Calculated results with some random noise added

β-Ga2O3, Ca_Ga substitutional defect in the first coordination shell of a single O vacancy
functional: approximate HSE06
position of the +3/+2 level above the VBM: 0.35 eV

monoclinic HfO2 [P21/c], Sc on the Hf sublattice and W on the Hf sublattice on neighbouring sites
functional: approximate HSE06
energy of the +1/0 transition below the conduction band bottom: 2.93 eV

Si2N2O [Cmc21], N vacancy and C at a site normally held by N on neighbouring sites
functional: approximate HSE06
remark: C_N–v_N can rearrange into a lower defect; at or just beyond a band edge in HSE06
energy of the -2/-3 transition above the valence band top: 6.62 eV

InGaZnO4 [P2/m], one Li atom in place of a host Zn atom paired with substitutional Si on the Ga site at nearest-neighbour distance, an ordered alloy
functional: approximate HSE06
fixed-charge binding energy for Li_Zn(-1) + Si_Ga(+1) → Li_Zn–Si_Ga(0): 0.2 eV

hexagonal GaN, vacancy of N next to interstitial H
functional: approximate HSE06
complex binding energy, v_N(+1) + H_i(-1) → v_N–H_i(0): 1.76 eV

h-BN, nearest-neighbor pair of a vacancy on the N site and C substituting for N
functional: approximate HSE06
association energy for C_N(0) + v_N(+1) → C_N–v_N(+1): 0.33 eV

diamond (C), Mg_C-Sn_C pair
functional: approximate HSE06
ε(+2/+1) above the valence band maximum: 0.02 eV

silicon, complex of substitutional Pt on the Si site and a single F interstitial at nearest-neighbour separation
functional: approximate HSE06
energy lowering upon pairing, Pt_Si(-1) + F_i(+1) → Pt_Si–F_i(0): 1.02 eV

GaAs [F-43m], Ge_i carrying total charge 0, zinc-blende
functional: approximate r2SCAN
long-range migration barrier (in all three dimensions): 0.85 eV

α-quartz SiO2, C on Si's site next to a vacancy of O
functional: approximate HSE06
stabilization energy of the pair in C_Si(0) + v_O(-1) → C_Si–v_O(-1): 1.89 eV

hexagonal La2O3, oxygen vacancy beside the lanthanum vacancy
functional: approximate HSE06
remark: the host may rearrange around v_La–v_O(+2); a lower state of v_La–v_O(+2) may be missing; the host may rearrange around v_La(0)
complex binding energy with E_F at the host's own trapped hole's level: 0.85 eV

α-Al2O3 [R-3c], Cl_O-O_i complex
functional: approximate HSE06
remark: Cl_O–O_i(+5) can rearrange into a lower defect; Cl_O–O_i(+5) has rearranged away from the named sites; Cl_O–O_i(+5) may not be converged; the host may rearrange around O_i(+2)
binding energy of the pair in charge state +5: -0.12 eV

4H-SiC, Ti_Si substitutional defect adjacent to As on the Si sublattice
functional: approximate HSE06
stabilization energy of the pair in As_Si(+1) + Ti_Si(0) → As_Si–Ti_Si(+1): -0.13 eV

bixbyite In2O3, Si_In-O_i complex
functional: approximate HSE06
binding energy (positive if they attract) (between neutral defects): 1.24 eV

GeO2, interstitially diffusing Pd in charge state 0, α-quartz
functional: approximate HSE06
energy barrier for diffusion (excluding formation) (along [0 0 1]): 0.84 eV

2H-WS2 [P63/mmc], nitrogen at a sulfur site paired with a niobium atom occupying a tungsten site
functional: approximate HSE06
-1/-2 ionization level above the VBM: 0.82 eV

hafnon (HfSiO4), lanthanum in place of one hafnium atom next to a hydrogen interstitial
functional: approximate HSE06
binding energy in the neutral charge state: 6.17 eV

monoclinic ZrO2, nearest-neighbor pair of interstitial hydrogen and chlorine on the oxygen site
functional: approximate HSE06
binding energy (positive if they attract) (Cl_O(+1) + H_i(-1) → Cl_O–H_i(0)): 0.45 eV

β-Si3N4, interstitial O next to interstitial O
functional: approximate HSE06
remark: O_i–O_i can rearrange into a lower defect
stabilization energy of the pair in O_i(0) + O_i(0) → O_i–O_i(0): 1.4 eV

anatase (TiO2), yttrium replacing a titanium atom beside a Nb_Ti substitution
functional: approximate HSE06
binding energy (positive if they attract) (Nb_Ti(+1) + Y_Ti(0) → Nb_Ti–Y_Ti(+1)): 0.22 eV

SiGe, ordered as zinc blende (the real alloy is random), nearest-neighbor pair of a F_i interstitial and a missing Ge atom
functional: approximate HSE06
remark: v_Ge–F_i can rearrange into a lower defect; v_Ge(0) can rearrange into a lower defect; F_i can rearrange into a lower defect
binding energy associated with v_Ge(0) + F_i(-1) → v_Ge–F_i(-1): 2.81 eV

zinc-blende InP [F-43m], indium vacancy beside oxygen replacing a phosphorus atom
functional: approximate HSE06
remark: O_P–v_In(+4) can rearrange into a lower defect; the host may rearrange around O_P–v_In(+4); O_P–v_In(+2) can rearrange into a lower defect; O_P–v_In can rearrange into a lower defect; the host may rearrange around O_P–v_In(+2); at or just beyond a band edge in HSE06
+4/+2 charge-state transition energy above the VBM: -0.12 eV

HfZrO4 [Pc], Al_Hf-W_Hf pair, an ordered alloy
functional: approximate HSE06
remark: some electrons of Al_Hf–W_Hf(-4) may be the host's own; Al_Hf–W_Hf(-4) may not be converged; some electrons of W_Hf(-3) may be the host's own
charge-conserving binding energy for Al_Hf(-1) + W_Hf(-3) → Al_Hf–W_Hf(-4): -0.15 eV

CdTe, diffusing Sn interstitials carrying total charge +2, zinc-blende
functional: approximate r2SCAN
migration barrier (in all three dimensions): 0.75 eV